At the ML-r²SCAN level, Fe4MnHf5 (P4/mmm, No. 123) shows an unscreened plasma frequency of 3.2 eV.
According to ML-r²SCAN, Zr2NiIr (P21/m) has an unscreened plasma frequency of 3.8 eV.
According to ML-r²SCAN, Ir7Co2Zn3Ta2 (I4/mmm, No. 139) has an unscreened plasma frequency of 3.3 eV.
At the ML-r2SCAN+U level, Bi5Fe4ZnTa3O24 (P42nm, No. 102) shows an unscreened plasma frequency of 0.9 eV.